Crystal; Space group; Functional; Polaronic hole mass [m₀]
Ag₂Sr₂TeSeF₂; P4mm, No. 99; ML-DFT (r2SCAN); 2.1
GaGeSbO₆; P4₂nm, No. 102; ML-DFT (r2SCAN); 2.4
VMg₃I₄; Pmc2₁, No. 26; ML-r²SCAN+rVV10 and r²SCAN; 6
YBaSi₄N₇; P6₃mc, No. 186; ML-DFT (r2SCAN); 3.7
antimony trisulfide (Sb₂S₃); Cm, No. 8; ML-r²SCAN+rVV10 and r²SCAN; 1.1
Sr₂Ba₂SbAsO; I4mm, No. 107; ML-r²SCAN+rVV10 and r²SCAN; 0.5
TiW2O8; C2/m; ML-r²SCAN+rVV10 and r²SCAN; 7
Mg₂ZnTe₉P₂Pd; P1, No. 1; ML-DFT (r2SCAN); 0.8
BiSr₄SbO; I4mm, No. 107; ML-r²SCAN+rVV10 and r²SCAN; 0.5
La3AlO3N2; Pnma; ML-DFT (r2SCAN); 2.1
La4Ta6Al14N26O3; Pnnm; ML-DFT (r2SCAN); 2.8
Zr2CoAg4GeTe8; I-42m; ML-r²SCAN+rVV10 and r²SCAN; 0.8